All results below come from a machine-learned surrogate that estimates what the named method would give; none is a calculation or measurement. Some random noise has been added.

With the estimated r2SCAN functional, the relaxed work of separation (cost per unit area of detaching the film, with the impurity on the more favourable face) for TiB(210) (FeB structure) covered first with C at an areal density of 6.4 nm^-2 and then with TiN(001) (remark: not checked against measurements) works out to 0.8 J/m².
Property: work of separation after relaxation; system: tungsten carbide-type TaN(10-10) covered first with 9.5e14 B atoms per square centimetre and then with TiN(001) (remark: this method has passed no lab check, and failed one on pairs that react); estimated r2SCAN+rVV10 value: 2.5 J/m2.
For the work of adhesion (energy per area to part the interface into relaxed surfaces, leaving the impurity where the energy is lower) for Ir(001) in contact with Co2Si-type Ni2Si(210) across an interface containing 0.88 ML of Mn (remark: not checked against measurements), the estimated r2SCAN value is 4.0 J/m².
According to estimated r2SCAN+rVV10, the relaxed separation work for the Ni(111)/cubic perovskite-type KTaO3(110) junction incorporating Cl at a coverage of 0.56 ML (remark: this method failed a lab check: a work of adhesion's change between two substrates) equals 0.6 J/m2.
With exchange and correlation described by estimated r2SCAN+rVV10, the relaxed film-substrate work of separation for a layer of Ti(0001) on a substrate of β-YF3-type YF3(001) with C impurities at 8.0e14 cm⁻² sandwiched between them (remark: this method failed a lab check: a work of adhesion's change between two substrates) is 1.83 J/m2.
System: W(110) on LaPO4(010) (monazite structure) with 1/3 ML of Mg between them (remark: not checked against measurements); functional: estimated r2SCAN; relaxed separation work (lower of the values for leaving the impurity on the film or on the substrate): about 0.9 J/m².
What does estimated r2SCAN+rVV10 give for the interfacial work of separation of Rh(001) on B-ended aluminium diboride-type NbB2(0001) with an amount of C equivalent to 3/4 ML trapped beneath the film (remark: this method has passed no lab check, and failed one on pairs that react)? 1.77 J/m2.
The estimated r2SCAN+rVV10 functional places the relaxed separation energy per unit area for TiN(001) deposited over 9.9 atoms of C per square nanometre on Nb2O5(111) (B-type pentoxide structure) (remark: this method failed a lab check: a work of adhesion's change between two substrates) at about 0.3 J/m².
Going by estimated r2SCAN, the relaxed separation work for the K(110)/TiN(110) (rock salt structure) junction incorporating 7.9 atoms of C per square nanometre (remark: not checked against measurements) should be 0.9 J/m2.
In this work, the film-substrate work of separation (including relaxation, with the impurity remaining on the surface where it is more stable) for a film of Rh(111) on LaAlO3(10-14) (rhombohedral perovskite structure) with a sheet density of 7.4e14 S atoms per cm² at the interface (remark: not checked against measurements) at the estimated r2SCAN level is about 0.15 J/m².
Note on Pb(111) in contact with TaN(10-10) (tungsten carbide structure) across an interface containing Mg impurities at 3.6e14 cm⁻² (remark: this method has passed no lab check, and failed one on pairs that react): interfacial work of separation (both surfaces relaxed, impurity retained by the one that binds it more strongly) with estimated r2SCAN+rVV10 is 1.06 J/m².
We consider the Sn(100)/TaN(110) (rock salt structure) boundary decorated with O impurities at 6.1e14 cm⁻² (remark: not checked against measurements), for which the estimated r2SCAN relaxed separation work (lower of the values for leaving the impurity on the film or on the substrate) is 0.4 J/m².
For the Ni(111)-on-WO3(010) (monoclinic tungsten trioxide structure) interface carrying 8.1e14 F atoms per square centimetre (remark: this method failed a lab check: a work of adhesion's change between two substrates), we find the estimated r2SCAN+rVV10 relaxed separation work (lower of the values for leaving the impurity on the film or on the substrate) to be 1.1 J/m2.
For the interfacial work of separation (both surfaces relaxed, impurity retained by the one that binds it more strongly) for TiAl(101) deposited over N at 13.7 atoms per nm² on TaN-ended ε-Fe2N-type Ta2N(11-21) (remark: not checked against measurements), the estimated r2SCAN value is 2.7 J/m².
